Rough figures, taken from calculations and perturbed at random

Calculations on the first-neighbour pair formed by an empty O lattice site and an empty O lattice site in HfO2 [Pca21] with approximate HSE06 yield a ε(+1/0) measured down from the conduction band edge of 1.73 eV.
With approximate HSE06, we obtain for interstitial H beside a missing Al atom in theta-Al2O3 [C2/m] (remark: v_Al–H_i(-4) may not be converged) a transition level below conduction band (-2/-4) of 0.45 eV.